Surrogate-model predictions for possibly hypothetical materials (not simulated directly):

Calculations on BiS₆Y₃ (P2₁/m) with ML-HSE06 yield an estimated band gap of 2.65 eV.
With ML-r2SCAN+rVV10, we obtain for glassy Ga₀.₆₄B₀.₃₆O₁.₂₆₅N₀.₁₅₆ (remark: a learned potential made the glass) a mass density (ρ) of 4.17 g/cm³.
With ML-r2SCAN, we obtain for the (001) facet of AcC₃N (I4/mmm) a specific surface energy of 0.56 J/m².
With ML-HSE06+SOC, we obtain for Si₁₋ₓGeₓ (x = 0.53125)/Si₁₋ₓGeₓ (x = 0.625) on Si₀.₀₃₁₂₅Ge₀.₉₆₈₇₅(001) (remark: this method failed a lab check) a conduction band discontinuity ΔEc (positive if higher in Si₀.₃₇₅Ge₀.₆₂₅) of 0.09 eV.
Calculations on PbHo5Te4 (I4/m) with ML-r2SCAN+rVV10 yield a bulk modulus K of 68 GPa.
Calculations on CsRh6Te2 (P4/mmm) with ML-PBEsol+SOC yield a resistivity ρ at 300 K of 59 μΩ·cm.
With ML-r2SCAN+U, we obtain for the Sc_Zn + Zn_Sc antisite pair in O₈Sc₃Zn₂ (C2/m) (charge: 0) a swap energy ΔE_swap for two nearby atoms of 0.17 eV.
With ML-r2SCAN with HSE06 band edges, we obtain for the point defect v(F) in elpasolite F₆NaRb₂Sc (under the most favorable growth conditions for the defect) (remark: further charges may be stable) a formation energy for EF in the middle of the band gap of -1.34 eV.
Calculations on the (101) facet of O₄PbTlV (Pnma) (from the bulk band edges) with ML-r2SCAN yield an IP of 5.59 eV.
Calculations on the (010) facet of Bi₃Cu (P2₁/c) with ML-r2SCAN+rVV10 yield a work function Φ of 4.04 eV.
With ML-r2SCAN+rVV10 with HSE06 band edges, we obtain for Im-3m Nb(111) on Pnma SrZrO3(001) (remark: this method failed a lab check) an electron Schottky barrier of 0.94 eV.
Calculations on F₅RbSn (C2/c) with ML-r2SCAN yield a static dielectric constant of 5.27.
Calculations on the (0001) facet of Ni₂Sr (P-3m1) with ML-RPBE yield a RPBE adsorption energy of H of -0.50 eV.
Calculations on the (0001) facet of N₆Ti₅V (P-3m1) with ML-r2SCAN yield a *HCOO adsorption energy ΔE from r2SCAN of -3.29 eV.
Calculations on glassy (BaO)₀.₈₂(CaO)₀.₁₈ with ML-r2SCAN (remark: a learned potential made the glass) yield an εs of 17.5.
Calculations on (Cs,Gd)Ox-inserted amorphous SiO₂/HfO₂ (inserted cations: 50% Cs, 50% Gd) with ML-r2SCAN (remark: a learned potential made the glass; this method failed a lab check; the HfO2 is largely crystalline) yield a Vth shift of -1.185 V.